Approximate values from a learned model for known or invented materials.

[ML-r2SCAN meta-GGA] ZnNa2KF5 (space group Immm): distance to the next conduction band = 3.09 eV
[ML-r2SCAN meta-GGA] Na4Sr3Te3PdF6 (space group Ibam): distance to the next conduction band = 1.41 eV
[ML-r2SCAN+rVV10] Sc2K2SiS8 (space group P21/c): distance to the next conduction band = 0.02 eV
[ML-r2SCAN meta-GGA] RbAuBr4O12 (space group C2): distance to the next conduction band = 0.40 eV
[ML-r2SCAN meta-GGA] Be2AgNa2H7 (space group P-421m): distance to the next conduction band = 0.34 eV
[ML-r2SCAN+rVV10] InLaK2Cs4Cl12 (space group I4/m): distance to the next conduction band = 0.56 eV
[ML-r2SCAN+rVV10] AgTlH2Se2 (space group C2/m): distance to the next conduction band = 0.80 eV
[ML-r2SCAN+rVV10] Ge2Te3H36PbS24Br12 (space group P-1): distance to the next conduction band = 0.10 eV